Compound; Theory; Remark; Energy of formation (E_form) [eV per atom]
amorphous As44Sb13Te43; ML-r2SCAN+D3; a learned potential made the glass; 0.1
a-Si₀.₇Sc₀.₂₄Y₀.₀₆O₁.₀₂N₀.₅₅; ML-DFT (r2SCAN); a learned potential made the glass; -2.4
amorphous S67Te33 oxynitride with 28% N; ML-DFT (r2SCAN); a learned potential made the glass; -1.4
a-Ga₁₂Ge₄As₁₆Se₂₉S₃₉ (at.%); ML-r2SCAN+D3; a learned potential made the glass; -0.2
a-Ga₁₇As₂₀Te₄₁S₂₂ (at.%); ML-r2SCAN+D3; a learned potential made the glass; -0.2
a-Ga₂₈Si₁₄Sb₁₄Se₄₄ (at.%); ML-r2SCAN+D3; a learned potential made the glass; -0.3
a-Ge₀.₈₅Al₀.₀₈Sc₀.₀₇O₁.₁₁N₀.₅₅; ML-DFT (r2SCAN); a learned potential made the glass; -1.7
Ga₈₆Al₆As₈ metallic glass (at.%); ML-r2SCAN+D3; a learned potential made the glass; -0.6
a-Al₀.₆₆Sc₀.₃₄O₁.₁₅N₀.₂₄; ML-DFT (r2SCAN); a learned potential made the glass; -2.9
a-Ga₁₆Al₇As₁₄Te₂₆Se₃₇ (at.%); ML-r2SCAN+D3; a learned potential made the glass; -0.3
a-Te₁₈S₈₂ (at.%); ML-r2SCAN+D3; a learned potential made the glass; 0.1
a-Sn₂₅Ga₁₂Te₄₈Se₁₅ (at.%); ML-r2SCAN+D3; a learned potential made the glass; -0.2
amorphous Ti32Al28Si23Sc17 oxide; ML-DFT (r2SCAN); a learned potential made the glass; -3.1
amorphous Sb95Ti5 oxide; ML-DFT (r2SCAN); a learned potential made the glass; -1.8
a-Si₂₃Se₂₄S₅₃ (at.%); ML-r2SCAN+D3; a learned potential made the glass; -0.4
a-Ga₁₄Si₁₈Te₆₈ (at.%); ML-r2SCAN+D3; a learned potential made the glass; -0.1
a-Ge₀.₉₄Sr₀.₀₆O₁.₃₉N₀.₃₇; ML-DFT (r2SCAN); a learned potential made the glass; -1.8
a-Ge₁₄Si₇As₇₉ (at.%); ML-r2SCAN+D3; a learned potential made the glass; -0.1
a-Se₈₀S₁₀Sb₁₀; ML-r2SCAN+D3; a learned potential made the glass; 0.0
a-Si₀.₅₅Al₀.₂₁Sc₀.₁₈Y₀.₀₆O₁.₆₂N₀.₁; ML-DFT (r2SCAN); a learned potential made the glass; -3.0
a-Ga₁₄As₈Se₇₈ (at.%); ML-r2SCAN+D3; a learned potential made the glass; -0.1
a-Si₆As₃₀S₆₄ (at.%); ML-r2SCAN+D3; a learned potential made the glass; -0.2
amorphous Al22Sb12As2Te64; ML-r2SCAN+D3; a learned potential made the glass; -0.2
a-SiO₂–La₂O₃ (73.4 mol% SiO₂, 26.6 mol% La₂O₃); ML-DFT (r2SCAN); a learned potential made the glass; -3.3